According to ML-r²SCAN+U, Sc3TiI6 in No. 2 has a hole mass of 6 m0.